Predictions of a model fitted to DFT (not simulated directly)

Y3AsO7 [Cmcm], As migration by the vacancy mechanism, charge: 3, path: the easiest by ML-HSE06 on a learned potential's paths => diffusion barrier 2.41 eV
Y4Ga2CuPtO3 [R-3m], O migration by the vacancy mechanism, path: the easiest by ML-r2SCAN+U on a learned potential's paths => diffusion barrier 2.03 eV
Mg₃Zn₈TeSe₁₀ [C2], magnesium vacancy diffusion, ion charge: 2, path: the easiest by ML-r2SCAN on a learned potential's paths => diffusion barrier 1.02 eV
PbZnO₂ [P-3m1], interstitial zinc (Znᵢ) diffusion, ion charge: 2, path: the easiest by ML-r2SCAN on a learned potential's paths => diffusion barrier 0.49 eV
MgO [Fm-3m], Mg migration by the interstitial mechanism, charge: 2, path: the easiest by ML-HSE06 on a learned potential's paths => diffusion barrier 0.87 eV
CaLaAlTiO₆ [Pc], titanium vacancy diffusion, ion charge: 2, path: the easiest by ML-HSE06 on a learned potential's paths => diffusion barrier 3.13 eV
Mg₄TeSe₃ [P-43m], interstitial magnesium (Mgᵢ) diffusion, ion charge: 2, path: the easiest by ML-r2SCAN+rVV10 on a learned potential's paths => diffusion barrier 0.77 eV
Be2Ge2AsP3 [C2], Be migration by the interstitial mechanism, charge: 2, path: the easiest by ML-r2SCAN on a learned potential's paths => diffusion barrier 0.50 eV
ZrC [P-6m2], carbon vacancy diffusion, path: the easiest by ML-r2SCAN on a learned potential's paths => diffusion barrier 3.17 eV
CaTi₂O₄ [Cmcm], calcium vacancy diffusion, ion charge: 2, path: the easiest by ML-r2SCAN+U on a learned potential's paths => diffusion barrier 1.64 eV
BaGe₄O₉ [Pca2₁], barium vacancy diffusion, ion charge: 2, path: the easiest by ML-r2SCAN on a learned potential's paths => diffusion barrier 1.34 eV
Cs₃Ta₂Tl₃O₈ [C222₁], interstitial oxygen (Oᵢ) diffusion, path: the easiest by ML-HSE06 on a learned potential's paths => diffusion barrier 0.79 eV
Na₂LaYS₄ [P2/m], sulfur vacancy diffusion, ion charge: -2, path: the easiest by ML-r2SCAN+rVV10 on a learned potential's paths => diffusion barrier 1.30 eV
NbCoO₄ [P2₁/c], oxygen vacancy diffusion, ion charge: -2, path: the easiest by ML-r2SCAN on a learned potential's paths => diffusion barrier 1.08 eV
Y₂OSe₂ [P4/nmm], oxygen vacancy diffusion, ion charge: -2, path: the easiest by ML-r2SCAN+rVV10 on a learned potential's paths => diffusion barrier 1.21 eV
Pt₁₀AuC [I4₁32], interstitial platinum (Ptᵢ) diffusion, path: the easiest by ML-r2SCAN on a learned potential's paths => diffusion barrier 0.78 eV